BaAg4Sn3 in P4/mmm by ML-r2SCAN meta-GGA => formation energy from the elements -0.21 eV atom⁻¹
orthorhombic PdCu3SbSe5 in P2_12_12_1 by ML-r²SCAN+rVV10 => formation energy from the elements -0.22 eV atom⁻¹
orthorhombic CdMg2Te3 in Imm2 by ML-r²SCAN+rVV10 => formation energy from the elements -0.85 eV atom⁻¹
tetragonal NiSiP2 in P-4m2 by ML-r2SCAN meta-GGA => formation energy from the elements -0.29 eV atom⁻¹
monoclinic ZnNb4Ca3LiP3O22 in P2_1/c by ML-r²SCAN+U => formation energy from the elements -2.90 eV atom⁻¹
cubic GaRhBa in P2_13 by ML-r2SCAN meta-GGA => formation energy from the elements -0.61 eV atom⁻¹
tetragonal In2Y3SmGe6 in P4/mmm by ML-r2SCAN meta-GGA => formation energy from the elements -0.62 eV atom⁻¹
monoclinic Y3Ge2P2Rh7 in C2/m by ML-r2SCAN meta-GGA => formation energy from the elements -1.04 eV atom⁻¹
triclinic Cu2FePa in P-1 by ML-r2SCAN meta-GGA => formation energy from the elements 0.00 eV atom⁻¹
cubic Tc2ScPa in Fm-3m by ML-r²SCAN+rVV10 => formation energy from the elements -0.31 eV atom⁻¹
tetragonal BiIn2La in P4/mmm by ML-DFT (PBEsol) => formation energy from the elements -0.58 eV atom⁻¹
rhombohedral Ru5HfGe in R-3m by ML-r2SCAN meta-GGA => formation energy from the elements -0.15 eV atom⁻¹
monoclinic Au3Pd4Ti2 in C2/m by ML-r2SCAN meta-GGA => formation energy from the elements -0.49 eV atom⁻¹
tetragonal TaTi2Sc in P4/mmm by ML-r2SCAN meta-GGA => formation energy from the elements 0.11 eV atom⁻¹
Mn4RuIr5 in P4/m by ML-r2SCAN meta-GGA => formation energy from the elements -0.32 eV atom⁻¹
ThZr3 in Imm2 by ML-r2SCAN meta-GGA => formation energy from the elements 0.06 eV atom⁻¹
tetragonal Pd7ScTe2 in I4/mmm by ML-r2SCAN meta-GGA => formation energy from the elements -0.52 eV atom⁻¹
orthorhombic Os3Cu3Co5Al2Ca2 in Imm2 by ML-r2SCAN meta-GGA => formation energy from the elements -0.06 eV atom⁻¹
monoclinic W3SrRa3Ba2O15 in Cc by ML-r2SCAN meta-GGA => formation energy from the elements -2.90 eV atom⁻¹
Ba8Ac15WO32 in R-3m by ML-HSE06 hybrid DFT => formation energy from the elements -3.08 eV atom⁻¹
YRu2RhSb4 in R-3m by ML-r2SCAN meta-GGA => formation energy from the elements -0.45 eV atom⁻¹
Ca3Ag2Au4 in C2/m by ML-r2SCAN meta-GGA => formation energy from the elements -0.62 eV atom⁻¹
CoSc5 in Cm by ML-r2SCAN meta-GGA => formation energy from the elements -0.06 eV atom⁻¹
triclinic Fe2TlCl12 in P1 by ML-r²SCAN+U+rVV10 => formation energy from the elements -0.71 eV atom⁻¹